Estimates from a network trained on simulations.

ML-r2SCAN run on NbTe2 on Si(111) finished: interface energy = 0.71 J/m²
ML-r2SCAN run on TaB2 contact to Si(100), with Sb segregated at the interface finished: interface energy = 1.41 J/m²
ML-r2SCAN run on VPd3 contact to GaSb(110) finished: interface energy = -0.13 J/m²
ML-r2SCAN run on LaRh3 on BP(110) finished: interface energy = 0.49 J/m²
ML-r2SCAN run on Ru2P contact to BP(001) finished: interface energy = 1.12 J/m²
ML-r2SCAN run on TiN on Si(001), with segregated Hf finished: interface energy = 1.50 J/m²
ML-r2SCAN run on Ti5Sn3 contact to 4H-SiC(000-1) finished: interface energy = 1.39 J/m²
ML-r2SCAN run on Ti2In5 contact to SiGe(100) finished: interface energy = 0.81 J/m²
ML-r2SCAN run on Ti3Ir contact to ZnS(110) finished: interface energy = -0.20 J/m²
ML-r2SCAN run on HfOs contact to Ge(111) finished: interface energy = 1.04 J/m²
ML-r2SCAN run on PtZn contact to Ge(111) finished: interface energy = 0.60 J/m²
ML-r2SCAN run on ScIn3 on SiGe(001) finished: interface energy = 0.58 J/m²
ML-r2SCAN run on AuGa2 contact to diamond(100) finished: interface energy = 4.03 J/m²
ML-r2SCAN run on Mo2N contact to diamond(100) finished: interface energy = 3.92 J/m²
ML-r2SCAN run on ScCo contact to InGaAs2(001) finished: interface energy = -0.17 J/m²
ML-r2SCAN run on Ni contact to H-terminated diamond(111) finished: interface energy = 1.41 J/m²
ML-r2SCAN run on Ni4B3 contact to c-BN(001) finished: interface energy = 4.02 J/m²
ML-r2SCAN run on AuCu contact to diamond(100) finished: interface energy = 4.56 J/m²
ML-r2SCAN run on Ti2AlC contact to ZnTe(110) finished: interface energy = 0.09 J/m²
ML-r2SCAN run on ErAu2 on GaP(110) finished: interface energy = 0.52 J/m²
ML-r2SCAN run on TaNi2Ga contact to InGaAs2(110) finished: interface energy = 0.87 J/m²
ML-r2SCAN run on Sc5Sn3 contact to O-terminated diamond(111) finished: interface energy = -6.29 J/m²
ML-r2SCAN run on TiGa3 on GaN(000-1) finished: interface energy = 0.67 J/m²
ML-r2SCAN run on Sc3RuC4 contact to GaAs(100) finished: interface energy = -0.31 J/m²
ML-r2SCAN run on YB12 contact to diamond(100) finished: interface energy = 3.04 J/m²
ML-r2SCAN run on ErPt2 on Si(111) finished: interface energy = -0.10 J/m²
ML-r2SCAN run on WSi2 on AlGaAs2(110) finished: interface energy = 1.97 J/m²
ML-r2SCAN run on TiPt8 on SiGe(110) finished: interface energy = -1.34 J/m²
ML-r2SCAN run on Ti3Au on ZnS(001) finished: interface energy = -0.17 J/m²
ML-r2SCAN run on VSi2 on ZnSe(110) finished: interface energy = 1.69 J/m²
ML-r2SCAN run on Au3Zn contact to 6H-SiC(000-1) finished: interface energy = 1.43 J/m²
ML-r2SCAN run on Zr2Ni contact to GaSb(100) finished: interface energy = -0.12 J/m²